Estimated by a model fitted to DFT

ThGe(100) deposited on VN(100); estimated r2SCAN+rVV10; work of separation 1.7 J/m²
IrO2(101) deposited on TmIn3(111); estimated r2SCAN+rVV10; work of separation 2.8 J/m²
GaPO4(10-10) deposited on hexagonal CuAlO2(11-20); estimated r2SCAN+rVV10; work of separation 0.9 J/m²
Cr(100) deposited on In4Se3(010); estimated r2SCAN+rVV10 (remark: this method failed a lab check: work of separation); work of separation 1.2 J/m²